A machine-learned model estimated all of the following values to approximate the stated functional; they are not calculations or measurements. Some random noise has been added.

The table lists the ML-predicted r2SCAN interfacial dopant segregation energy for a single Zn atom replacing Si at the interface that Si(110) forms with Zr3Au (remark: an idealized interface) as -1.8 eV.
Next is the Hf(0001)/ZrO2(210) (polar orthorhombic hafnia structure) interface with C at a coverage of 1/2 ML (remark: this method failed a lab check: a work of adhesion's change between two substrates), where ML-predicted r2SCAN+rVV10 puts the relaxed separation work at 1.6 J/m2.
The ML-predicted r2SCAN value of the interfacial work of separation (both surfaces relaxed, impurity retained by the one that binds it more strongly) for rutile-type IrO2(110) covered first with 1.4e15 Cr atoms per square centimetre and then with Ni(111) (remark: not checked against measurements) is 4.7 J/m².
The entry for the 1NN complex of one Sb atom in place of a host O atom with the Hf-on-Zn substitution in ZnO records the ML-predicted HSE06 binding energy (cost of moving the two defects far apart, all species neutral) as about 0.7 eV.
For a system consisting of an interstitial Zr atom added to a cluster of three Se substituted next to a vacancy in Si, the ML-predicted HSE06 neutral-interstitial binding energy is about 1.65 eV.
In the ML-predicted HSE06 description of Au at an interstitial site in the first coordination shell of substitutional Hf on the Ge site in SiGe, ordered as zinc blende (the real alloy is random), the binding energy (energy released when two neutral defects form a neutral pair) is 2.6 eV.
Estimated work of separation (relaxed separated slabs minus the joined interface, per unit area, with the impurity on its preferred side) for the Cu(111)/Cu2O(111) (cuprite structure) junction incorporating an amount of B equivalent to 2/3 ML (remark: this method failed a lab check: a work of adhesion's change between two substrates) (ML-predicted r2SCAN+rVV10): 2.14 J/m2.
For reference, the ML-predicted r2SCAN interfacial segregation energy (energy at the preferred interface site, taking the semiconductor interior as zero) for a substitutional Zn atom at the interface of PdIn (CsCl type) on SiGe(001) (remark: an idealized interface) is about -1.6 eV.
ML-predicted HSE06 puts the cumulative binding energy for a cluster of two Ga and two S substituted next to a vacancy in germanium (remark: all defects neutral) at 5.7 eV.
ML-predicted r2SCAN predicts the segregation energy (energy change on moving the dopant from inside the semiconductor to its most stable interface site) for Cl at an interstitial site at the plane of contact between Pt3Sn and Ge(001) (remark: an idealized interface) to be -2.4 eV.
With ML-predicted HSE06, the binding energy (neutral pair relative to its separate neutral parts, positive if bound) for an interstitial W atom next to vanadium substituting for Y in bixbyite Y2O3 is about 2.7 eV.
Modelling a single As atom replacing W adjacent to a single La atom replacing W in WSe2 (P63/mmc) with ML-predicted HSE06, one finds that the binding energy (separated minus paired, all defects neutral) is 1.3 eV.
The ML-predicted HSE06 result for the neutral-state binding energy of As substituting for Mo directly beside an extra Zr atom on the monolayer in monolayer MoTe2 is about 3.44 eV.
Entry for Zr on the Ge sublattice and a single Au atom replacing Ge in adjacent positions in the Ge (Fd-3m) lattice (remark: all defects neutral): ML-predicted HSE06 pair binding energy = 1.4 eV.
Result for a single Pt interstitial adjacent to the Te-on-O substitution in rutile SnO2, ML-predicted HSE06 level, binding energy (separated minus paired, all defects neutral): about 1.2 eV.
Based on ML-predicted HSE06, the binding energy (energy released when two neutral defects form a neutral pair) for a single O interstitial adjacent to Y at a site normally held by Ge in Ge (Fd-3m) is estimated at 2.0 eV.
